Surrogate-model predictions

Crystal & Space group & System & Method & Result \\
\hline
monoclinic HfO2 & P21/c & In on Hf's site next to interstitial Fe & estimated DFT-HSE06 & binding energy (positive if they attract) (In_Hf(-1) + Fe_i(-2) → In_Hf–Fe_i(-3)) 0.2 eV \\
monoclinic ZrO$_2$ & - & Nb incorporated on the Zr sublattice next to an interstitial Cl atom & ML-predicted DFT-HSE06 & binding energy (positive if they attract) (Nb_Zr(+1) + Cl_i(+2) → Nb_Zr–Cl_i(+3)) -0.26 eV \\
h-BN & - & C incorporated on the B sublattice next to Y incorporated on the B sublattice & ML-DFT-HSE06 & binding energy (positive if they attract) (Fermi level at the valence band's top) 0.16 eV \\
beta-Ga$_2$O$_3$ & C2/m, monoclinic & Mo incorporated on the Ga sublattice next to Nb incorporated on the Ga sublattice & estimated DFT-HSE06 & binding energy (positive if they attract) (Mo_Ga(+1) + Nb_Ga(+2) → Mo_Ga–Nb_Ga(+3)) -0.58 eV \\
beta-Si3N4 & P63/m & P on Si's site next to Zn on Si's site & estimated DFT-HSE06 & binding energy (positive if they attract) (between neutral defects) 5.03 eV \\
4H-SiC & - & Ga incorporated on the C sublattice next to Ga incorporated on the C sublattice & estimated DFT-HSE06 & binding energy (positive if they attract) (between neutral defects) 0.9 eV \\
CuAu-I ordered InGaAs2 & P-4m2 & La on In's site next to Li on Ga's site, an ordered alloy & estimated DFT-HSE06 & binding energy (positive if they attract) (between neutral defects) 0.21 eV \\
cubic In$_2$O$_3$ & - & Ca incorporated on the In sublattice next to La incorporated on the In sublattice & ML-estimated DFT-HSE06 & binding energy (positive if they attract) (Ca_In(-1) + La_In(0) → Ca_In–La_In(-1)) 0.04 eV \\